All values below are estimates from a machine-learned model of what the named method would give, not calculations or measurements. Some random noise has been added.

The ML-predicted HSE06 functional places the interstitial detachment energy (cost of moving the added interstitial far from the cluster, all species neutral) for an interstitial Ni atom trapped by the vacancy-centred SeV cluster in Si at 3.2 eV.
Question: For Ag(111) on baddeleyite-type HfO2(001) with an amount of B equivalent to 0.50 ML trapped beneath the film (remark: not checked against measurements), what is the relaxed work of separation in ML-predicted r2SCAN? Answer: 0.37 J/m².
ML-predicted HSE06 | the 1NN complex of B on the Si sublattice with the Pd interstitial in SiC (P63mc) | binding energy (neutral pair relative to its separate neutral parts, positive if bound) | 4.33 eV
The short answer is that the ML-predicted HSE06 binding energy (drop in energy from two distant neutral defects to one neutral pair) for a defect pair in SiGe, ordered as zinc blende (the real alloy is random) with a single Al atom replacing Si next to an extra F atom between lattice sites is about 0.8 eV.
With the ML-predicted r2SCAN functional, the best-site segregation energy (interface minus semiconductor interior) for the LaPd3/Si(001) heterointerface hosting substitutional Sn on the Si site (remark: an idealized interface) works out to -0.3 eV.
With ML-predicted r2SCAN, the interfacial dopant segregation energy for the Au_i defect at the junction of ZrAg and Si(001) (remark: an idealized interface) is -3.3 eV.
With the ML-predicted r2SCAN functional, the segregation energy (negative when the best interface site is more stable than a site inside the semiconductor) for the NiP (relaxed from COD 1537574)/Si(110) interface with an extra Cl atom between lattice sites (remark: an idealized interface) works out to about -1.5 eV.
For the Au_i defect at an interface site in the Ti/Si(001) stack (remark: an idealized interface), the minimum segregation energy (interface minus semiconductor interior, at the most favourable site) expected from ML-predicted r2SCAN is about -2.43 eV.
For a system consisting of the Na-on-Ge substitution next to vanadium at a site normally held by Si in SiGe (F-43m), the ML-predicted HSE06 binding energy (separated minus paired, all defects neutral) is about 2.8 eV.
Within ML-predicted HSE06, the defect-pair binding energy (all species neutral, positive for attraction) for the 1NN complex of H substituting for O with the Sr_Sn substitutional defect in rutile SnO2 comes to 1.7 eV.
For interstitial Zn in the first coordination shell of a substitutional Br atom in Ge (Fd-3m), we find the ML-predicted HSE06 binding energy (energy released when two neutral defects form a neutral pair) to be about 2.6 eV.
The short answer is that the ML-predicted HSE06 neutral binding energy (referenced to the two isolated neutral defects, positive if pairing is favoured) for Al at an interstitial site and a single Au interstitial on neighbouring sites in zinc-blende GaP is about 2.0 eV.
Evaluating the dopant segregation energy (positive if the dopant prefers the semiconductor interior to every interface site) for an extra H atom between lattice sites at the Si(001) face beneath a layer of amorphous Sc0.9Hf0.1O1.55 (remark: an idealized interface; a learned potential made the glass) with ML-predicted r2SCAN gives -0.99 eV.
If ML-predicted r2SCAN+rVV10 is used for Ta(110) on ZrO2-ended cubic perovskite-type BaZrO3(001) with 5.7 O atoms per square nanometre trapped beneath the film (remark: this method failed a lab check: a work of adhesion's change between two substrates), the resulting work of separation after relaxation is 1.2 J/m2.
The ML-predicted HSE06 number for the pairwise binding energy of ZnS containing Te substituting for S and interstitial Mo as nearest neighbours (remark: all defects neutral) is 0.6 eV.
The table lists the ML-predicted r2SCAN segregation energy (dopant energy at the best interface site minus that inside the semiconductor) for an extra S atom between lattice sites at the interface between Nb and Si(001) (remark: an idealized interface) as -2.0 eV.
Our ML-predicted HSE06 estimate of the defect binding energy (pair and separate parts all uncharged, positive means bound) for a defect pair in Cu2O (Pn-3m) with interstitial O next to substitutional Pd on the Cu site is 0.9 eV.
For a vacancy decorated with three C on adjacent substitutional sites in Ge (Fd-3m) after capturing an interstitial Co atom (remark: all defects neutral), we find the ML-predicted HSE06 incremental interstitial binding energy to be 2.6 eV.
